Machine-learning estimates for possibly hypothetical materials:

Ce1 N2 Y1 (0001) (R-3m) was studied in ML-r²SCAN+rVV10, where its work function equals 3.16 eV.

Within ML-r²SCAN+rVV10, RbMnAs (P4/nmm) (at 300 K) is found to have an isotopically pure lattice thermal conductivity of 4.3 W/(m K).

Within ML-r²SCAN with HSE06 band edges, the c-BN(001)–TiS interface (remark: this method failed a lab check) is found to have an electron barrier of 3.22 eV.

Within ML-r2SCAN, ditantalum carbide (0001) (R-3m) is found to have a work function of 4.95 eV.

Within ML-r2SCAN, amorphous Si0.48Sc0.23Sr0.17Ti0.12O1.72 (remark: a learned potential made the glass) is found to have a formation energy of -3.22 eV/atom.

The Fe_Zn defect in zinc monosulfide (P6_3mc) was studied in ML-r²SCAN with HSE06 band edges (remark: further charges may be stable), where its transition level above valence band (+1/0) equals 0.98 eV.

Within ML-HSE06, the Mg_Sn defect in copper magnesium tin sulfide (I-4) (remark: further charges may be stable) is found to have a transition level above valence band (+1/0) of 0.13 eV.

Pt4 Rb3 Tl4 (I-43m) was studied in ML-r2SCAN, where its plasma frequency equals 2.35 eV.

Within ML-r²SCAN+rVV10 with HSE06 band edges, the Sc_Ge defect in Ge4 O3 Se1 (P-1) (remark: further charges may be stable) is found to have a transition level above valence band (+1/0) of 1.39 eV.

The N_Ge defect in half-Heusler TaIrGe was studied in ML-HSE06 (remark: further charges may be stable), where its transition level above valence band (0/-1) equals 0.65 eV.

lanthanum orthovanadate (I4_1/amd) was studied in ML-GW (G0W0 from r²SCAN), where its predicted band gap equals 5.37 eV.

Cu1 Hg1 Sn1 Te3 (P2_1) was studied in ML-HSE06, where its predicted band gap equals 0.00 eV.

Within ML-r²SCAN+rVV10, Ce10 K15 Lu2 Se30 Y3 (C2/m) is found to have an electron effective mass of 9.3 m_e.

Within ML-r²SCAN+U, Ge2 In2 O53 Si22 Tc1 (Pnnm) is found to have an electron effective mass of 15.4 m_e.

Within ML-r2SCAN, SrPd2Ge2 (I4/mmm) (remark: without LO-TO splitting) is found to have a highest zone-center phonon of 198 cm-1.

The C_Bi defect in Bi2 O13 P4 (C2/c) was studied in ML-HSE06 (remark: further charges may be stable), where its transition level above valence band (0/-1) equals 2.64 eV.

Within ML-r2SCAN, amorphous Ca0.7Pb0.3O (remark: a learned potential made the glass) is found to have a static dielectric constant of 16.0.

Within ML-r²SCAN+U, In4 K1 P7 S24 (P-1) is found to have a hole mass of 4.1 m_e.

Within ML-r²SCAN with HSE06 band edges, the Mg_La defect in La2 O5 Pd2 (P4_2/m) (growth conditions most conducive to defect formation) (remark: further charges may be stable) is found to have a formation energy with Fermi level in mid gap of 1.15 eV.

Bi1 La3 Ni2 Pd1 S15 Sb2 (Pm) was studied in ML-r²SCAN+rVV10, where its bulk modulus equals 50.7 GPa.

Within ML-r2SCAN, F2 Fe2 O1 S2 Sr2 (I4/mmm) (for T = 300 K) is found to have an isotopically pure lattice thermal conductivity of 3.3 W/(m K).

Within ML-HSE06+D3, PTa17S36 (P-1) is found to have a predicted band gap of 0.00 eV.

As1 Pd1 Tb1 (210) (Pnma) was studied in ML-RPBE, where its adsorption energy of CH3 by RPBE equals 0.88 eV.

Within ML-r2SCAN, Ca2 O6 Sb1 Y1 (R3) is found to have a shear modulus of 68 GPa.